{"formula": "C5H3FCuNS", "sg": "P21/c, No. 14", "case": "(1 0 -1)-oriented surface, from the bulk band edges", "xc": "ML-r2SCAN+rVV10", "ionisation energy [eV]": 4.36}
{"formula": "Ba8Mn8O21", "sg": "Pm, No. 6", "case": "(0 0 1)-oriented surface, from the bulk band edges", "xc": "ML-r2SCAN+U", "ionisation energy [eV]": 4.35}
{"formula": "Ca4Ge5Si4O22", "sg": "C2/m", "case": "(20-1) surface, from the bulk band edges", "xc": "ML-DFT-HSE06", "ionisation energy [eV]": 8.37}
{"formula": "Ni2Te3O8", "sg": "C2/c", "case": "(24-1) surface, from the bulk band edges", "xc": "ML-DFT-HSE06", "ionisation energy [eV]": 6.77}